{"formula": "tetragonal Pt2MnCr", "sg": "P4/mmm, tetragonal", "xc": "ML-r²SCAN", "elastic shear modulus [GPa]": 105}
{"formula": "CaMg2V2O8", "sg": "Pccm", "xc": "ML-r²SCAN", "hole effective mass [mₑ]": 5.2}
{"formula": "tetragonal AlPdTa", "sg": "I4mm, tetragonal", "case": "(1 0 0) slab", "xc": "ML-r²SCAN", "vacuum work function [eV]": 4.12}
{"formula": "Ti3Al(10-10) contact to LaOBr(001)", "xc": "ML-r2SCAN+rVV10 with HSE06 band edges", "remark": "this method failed a lab check", "n-type Schottky barrier [eV]": 0.90}
{"formula": "tetragonal AgNi2Fe", "sg": "P4/mmm, tetragonal", "case": "(1 1 1) slab", "xc": "ML-r²SCAN", "vacuum work function [eV]": 4.72}
{"formula": "PdSi/In2AsP(001)", "xc": "ML-r²SCAN", "interfacial energy γ [J/m²]": 0.64}
{"formula": "triclinic CrCu7Sr16O28", "sg": "P1, triclinic", "xc": "ML-r2SCAN+U", "effective mass of electrons [mₑ]": 5.8}
{"formula": "tetragonal YRu3V2", "sg": "I4, tetragonal", "xc": "ML-r²SCAN", "free-carrier plasma frequency [eV]": 2.77}
{"formula": "trigonal HfZn2Ag2S6", "sg": "P-31m, trigonal", "xc": "ML-r²SCAN", "incompressibility [GPa]": 64}
{"formula": "V2CrAs4", "sg": "C2/m", "xc": "ML-PBEsol", "intrinsic resistivity at 300 K [micro-ohm cm]": 90}
{"formula": "Pb5O4", "sg": "Pbcm", "case": "neutral O vacancy, O-rich", "xc": "ML-r2SCAN+U", "E_f [eV]": 3.03}
{"formula": "rhombohedral SrB9P", "sg": "R-3m, rhombohedral", "case": "(0001) slab", "xc": "ML-r²SCAN", "E_surf [J/m²]": 2.48}
{"formula": "cubic SnNi6MgN2", "sg": "Fm-3m, cubic", "case": "(3 3 1) slab", "xc": "ML-RPBE", "E_ads(O) from RPBE [eV]": -0.09}
{"formula": "Ba2GaIO6", "sg": "Fm-3m", "xc": "ML-r²SCAN", "estimated energy gap [eV]": 0.56}
{"formula": "InGaSb (In content 87.5%)/InSb heterojunction, coherently strained to (110)-oriented InSb", "xc": "ML-HSE06 + spin-orbit coupling", "remark": "this method failed a lab check", "valence band step from InSb to In0.875Ga0.125Sb [eV]": 0.01}
{"formula": "monoclinic Gd2SiO5 (gadolinium orthosilicate)", "sg": "C2/c, monoclinic", "xc": "ML-r²SCAN", "effective mass of electrons [mₑ]": 3.1}
{"formula": "tetragonal V2UHfSbSe", "sg": "P4/nmm, tetragonal", "xc": "ML-r²SCAN", "estimated energy gap [eV]": 0.00}
{"formula": "SnP3 on GaN(000-1)", "xc": "ML-r2SCAN with HSE06 band edges", "remark": "this method failed a lab check", "n-type Schottky barrier [eV]": 0.24}
{"formula": "monoclinic Zn2CdMg3Te6", "sg": "Cm, monoclinic", "xc": "ML-r2SCAN+rVV10", "estimated energy gap [eV]": 2.18}
{"formula": "glassy Zr-La-O (cation ratio Zr:La = 70:30)", "xc": "ML-r2SCAN+rVV10", "remark": "a learned potential made the glass", "E_form [eV per atom]": -3.72}
{"formula": "triclinic AlY2TeSeBr5", "sg": "P-1, triclinic", "xc": "ML-r²SCAN", "remark": "without LO-TO splitting", "top zone-centre optical mode [cm^-1]": 415}
{"formula": "crystalline V3MnN4/Al2O3 interface", "xc": "ML-r²SCAN", "remark": "a learned potential made the glass", "work of adhesion Wad for rigid separation [J/m²]": 1.22}
{"formula": "rhombohedral CuNi4Si3", "sg": "R3, rhombohedral", "xc": "ML-r2SCAN, quasi-harmonic to first order", "r2SCAN-calculated average linear thermal expansivity at room temperature [ppm/K]": 12.4}
{"formula": "FrNdHgPoTe2", "sg": "Cmcm", "xc": "ML-r2SCAN+rVV10", "incompressibility [GPa]": 22.2}
{"formula": "SrSn2As2(0001)/BiO2(100) interface", "xc": "ML-r2SCAN+rVV10", "remark": "this method failed a lab check", "ideal work of separation [J/m²]": 0.80}
{"formula": "monoclinic TcRb2I6", "sg": "P2_1/c, monoclinic", "xc": "ML-r2SCAN+rVV10", "estimated energy gap [eV]": 1.27}
{"formula": "Ba12In3TeRu6O29", "sg": "P63/mmc", "xc": "ML-r²SCAN", "hole effective mass [mₑ]": 13.5}
{"formula": "tetragonal Y15Se12S8", "sg": "I4/mmm, tetragonal", "xc": "ML-r2SCAN+rVV10", "ΔHf [eV per atom]": -2.25}
{"formula": "trigonal Mg2BaAs2", "sg": "P-3m1, trigonal", "case": "O-on-As substitution (OAs), defect formation energy minimized over growth conditions", "xc": "ML-r2SCAN+rVV10 with HSE06 band edges", "remark": "further charges may be stable", "E_form (EF at midgap) [eV]": 1.86}
{"formula": "orthorhombic IrGa2BiO8", "sg": "Cmmm, orthorhombic", "xc": "ML-HSE06", "high-frequency dielectric constant ε∞": 6.20}
{"formula": "tetragonal In4SbS3", "sg": "I4/mmm, tetragonal", "xc": "ML-r2SCAN+rVV10", "ΔHf [eV per atom]": -0.46}
{"formula": "hexagonal Er2K3I9", "sg": "P6_3/mmc, hexagonal", "xc": "ML-r2SCAN+rVV10", "hole effective mass [mₑ]": 1.19}